Surrogate-model predictions

wurtzite AlN, sulfur substituting for nitrogen next to tin at an aluminum site
functional: ML-predicted HSE06
remark: shallow levels aren't counted
ε(0/-1) referenced to the valence band edge: 5.41 eV

HfO2 (space group Pca21), substitutional La on the Hf sublattice next to an O atom occupying a Hf site
functional: ML-estimated HSE06
remark: shallow levels aren't counted
ε(0/-1) above the valence band maximum: 1.57 eV

α-quartz SiO2, F at a site normally held by O in the first coordination shell of S occupying one O site
functional: estimated HSE06
remark: shallow levels aren't counted
transition level above valence band (+1/-1): 5.11 eV

monoclinic ZrO2, nearest-neighbor pair of La at a Zr site and Be on the Zr site
functional: surrogate HSE06
remark: shallow levels aren't counted
transition level above valence band (+1/0): 0.69 eV

β-Ga2O3 (space group C2/m), complex of a Li_Ga substitution and a Be interstitial
functional: estimated HSE06
remark: shallow levels aren't counted
transition level above valence band (+1/0): 0.84 eV

4H-SiC (space group P63mc), Pt on C's site next to vanadium (V, which isn't a vacancy) on Si's site
functional: ML-predicted HSE06
remark: shallow levels aren't counted
(+2/+1) charge transition level above the VBM: 0.5 eV

orthorhombic Si2N2O, C_N-Lu_Si pair
functional: ML-predicted HSE06
remark: shallow levels aren't counted
transition level above valence band (+3/+2): 0.2 eV